Estimated by a model fitted to DFT

formula	functional	remark	work of separation [J/m²]
Fe(110) coating on S-terminated 211 MAX-type Ti2SC(0001)	ML-estimated r2SCAN+rVV10	this method has passed no lab check, and failed one on pairs that react	2.55
P-3m1 TiTe2(0001)/Pm-3m YbPd(111) stack	ML-estimated r2SCAN+rVV10	-	1.27
I4/mmm TiH2(101)/Fd-3m PrPt2(100) stack	ML-estimated r2SCAN+rVV10	-	2.46
Pbcn W2C(111)/Fm-3m YN(100) stack	ML-estimated r2SCAN+rVV10	this method failed a lab check: work of separation	2.77
Im-3m Ta(100)/Pm-3m NbRh3(100) stack	ML-estimated r2SCAN+rVV10	-	5.03
P6_3/mmc Ti2AlN(10-10)/P6/mmm SrAg5(10-10) stack	ML-estimated r2SCAN+rVV10	-	1.53
Pnma IrSi(011)/P-6m2 NbN(10-10) stack	ML-estimated r2SCAN+rVV10	-	2.16
Cu(001) coating on Ta-terminated TaN(0001) (ε-TaN type)	ML-estimated r2SCAN+rVV10	this method has passed no lab check, and failed one on pairs that react	4.69
Fm-3m KBr(110)/Pn-3m SiC2N4(100) stack	ML-estimated r2SCAN+rVV10	-	0.67
Pnnm RuAs2(010)/R-3m B6As(01-12) stack	ML-estimated r2SCAN+rVV10	-	3.53
Pm-3m PrB6(111)/Immm Li2PdO2(001) stack	ML-estimated r2SCAN+rVV10	this method failed a lab check: work of separation	0.81
Fm-3m Pd(100) on I-42d ZnSnAs2(110)	ML-estimated r2SCAN+rVV10	this method failed a lab check: work of separation	2.97
Fd-3m YRh2(100)/Pm-3n Nb3Sn(100) stack	ML-estimated r2SCAN+rVV10	-	4.65
I4/mcm Cr5B3(001)/R-3m NaInS2(10-14) stack	ML-estimated r2SCAN+rVV10	this method failed a lab check: work of separation	2.91
P4/mmm MnPd(001) on R-3m Ca2AsI(10-14)	ML-estimated r2SCAN+rVV10	this method failed a lab check: work of separation	1.32
Pm-3m Ti3AlN(110)/Pnma SrGd2O4(001) stack	ML-estimated r2SCAN+rVV10	this method failed a lab check: work of separation	2.49